Machine-learning estimates, not calculations

| crystal | functional | remark | work of separation [J m-2] |
|---|---|---|---|
| Ti<sub>5</sub>Al<sub>2</sub>C<sub>3</sub>(0001) [R-3m]/CdS(0001)A [P6<sub>3</sub>mc] junction | ML-estimated r2SCAN+rVV10 | this method failed a lab check: work of separation | 3.44 |
| Pd<sub>4</sub>S(110) [P-42<sub>1</sub>c]/Ho(10-10) [P6<sub>3</sub>/mmc] junction | ML-estimated r2SCAN+rVV10 | - | 4.35 |
| HoMg(110) [Pm-3m]/YP(100) [Fm-3m] junction | ML-estimated r2SCAN+rVV10 | - | 1.49 |
| Mo<sub>2</sub>N(001) [I4<sub>1</sub>/amd]/AgCl(100) [Fm-3m] junction | ML-estimated r2SCAN+rVV10 | this method failed a lab check: work of separation | 1.64 |
| Co(100) [Fm-3m]/YNi<sub>2</sub>(100) [Fd-3m] junction | ML-estimated r2SCAN+rVV10 | - | 4.06 |
| Ti<sub>5</sub>Al<sub>2</sub>C<sub>3</sub>(0001) [R-3m]/Th(100) [Fm-3m] junction | ML-estimated r2SCAN+rVV10 | - | 2.66 |
| CuAl2(101) (I4/mcm) on a BaSnF6(11-20) (R-3) substrate | ML-estimated r2SCAN+rVV10 | this method failed a lab check: work of separation | 0.45 |
| P213 PtAl(100) on I-4 Cu2ZnSnS4(100) | ML-estimated r2SCAN+rVV10 | this method failed a lab check: work of separation | 1.38 |
| FePt(101) [P4/mmm]/TiSi<sub>2</sub>(111) [Fddd] junction | ML-estimated r2SCAN+rVV10 | - | 3.19 |
| ErAs(100) [Fm-3m]/MgH<sub>2</sub>(100) [P4<sub>2</sub>/mnm] junction | ML-estimated r2SCAN+rVV10 | this method failed a lab check: work of separation | 0.63 |
| Ir(001) on VC(110) (rock salt structure) | ML-estimated r2SCAN+rVV10 | this method has passed no lab check, and failed one on pairs that react | 5.55 |
| Fm-3m Pd(110) on Fm-3m Co2MnSi(211) | ML-estimated r2SCAN+rVV10 | - | 4.65 |